# Output of a DFT surrogate for real and hypothetical materials (not simulated directly)

With ML-DFT (r2SCAN), we obtain for Ba4Hf9Zn2In2Pd in P4/mmm a single-crystal elastic constant C33 of 71 GPa. With ML-DFT (r2SCAN), we obtain for gallium(III) sulfide in Fddd, orthorhombic a single-crystal elastic constant C33 of 70 GPa. Calculations on Ga2Hf3Dy in P6/mmm, hexagonal with ML-DFT (r2SCAN) yield a single-crystal elastic constant C33 of 179 GPa. Calculations on Ga2ZnPd2Ti in P-3m1, trigonal with ML-DFT (r2SCAN) yield a single-crystal elastic constant C33 of 178 GPa. Calculations on CoLu2Ge2 in C2/m, monoclinic with ML-DFT (r2SCAN) yield a single-crystal elastic constant C33 of 197 GPa. With ML-DFT (r2SCAN), we obtain for InY5Se4 in I4/m, tetragonal a single-crystal elastic constant C33 of 183 GPa. With ML-r2SCAN+U, we obtain for MgMn5V3Ag2O15 in P2/m a single-crystal elastic constant C33 of 177 GPa. Calculations on Ca2CoCu3In4 in P-4m2 with ML-DFT (r2SCAN) yield a single-crystal elastic constant C33 of 94 GPa. With ML-DFT (r2SCAN), we obtain for AuSr3Ge3 in Imm2, orthorhombic a single-crystal elastic constant C33 of 87 GPa. Calculations on Zr2NbHf in Amm2, orthorhombic with ML-DFT (r2SCAN) yield a single-crystal elastic constant C33 of 168 GPa. With ML-DFT (r2SCAN), we obtain for Ba2La2Mg15 in R-3m a single-crystal elastic constant C33 of 63 GPa. Calculations on AgZn2GaF8 in Cmmm with ML-r2SCAN+U yield a single-crystal elastic constant C33 of 158 GPa.